Rb2KUTe4 (space group P2/m) was studied in ML-r2SCAN+rVV10, where its CBM effective mass equals 4.4 m_e.
Within ML-r2SCAN+rVV10, triclinic CsBrCl$_{3}$ (space group P1) is found to have a CBM effective mass of 2.23 m_e.
rhombohedral Fe$_{9}$Ga intermetallic (space group R-3m) was studied in ML-r2SCAN, where its shear modulus of elasticity equals 67 GPa.
Within ML-r2SCAN+rVV10, a film of Au(111) on Ti-terminated Ti$_{2}$AlC(0001) (211 MAX type) (remark: this method failed a lab check) is found to have an interfacial work of separation of 4.42 J/m2.
Within ML-r2SCAN+rVV10, Sr(111) on GeO2(100) (rutile structure) (remark: this method failed a lab check) is found to have an interfacial work of separation of 2.52 J/m2.
Within ML-r2SCAN+rVV10, monoclinic V(N$_{2}$H$_{3}$O$_{2}$)$_{2}$·2H$_{2}$O (space group C2/c) is found to have a bulk modulus B$_{0}$ of 29.7 GPa.
Within ML-r2SCAN, Sn7CO16 (space group Immm) is found to have an orientation-averaged linear expansion coefficient α(300 K) of 3.9 ppm/°C.
2L-As$_{2}$S$_{3}$ (SG 2) was studied in ML-r2SCAN+rVV10 (remark: this method failed a lab check), where its work of adhesion equals 0.261 J/m2.
Fm-3m Pt(111) on Fm-3m Co$_{2}$FeAl(111) was studied in ML-r2SCAN+rVV10 (remark: this method failed a lab check), where its interfacial work of separation equals 5.02 J/m2.
Within ML-r2SCAN, a (10-17)-oriented surface of rhombohedral YbZr$_{4}$Ti$_{2}$Al$_{20}$Sn$_{2}$ (space group R3m) is found to have a surface energy of 1.31 J/m2.
Within ML-HSE06, a (1 0 0)-oriented surface of monoclinic BaCrSeO$_{6}$ (space group C2) (from the bulk band edges) is found to have a valence band maximum below the vacuum level of 6.58 eV.
Within ML-evGW0, tetragonal zinc fluoride (space group P4$_{2}$/mnm) is found to have an estimated E$_{gap}$ of 8.80 eV.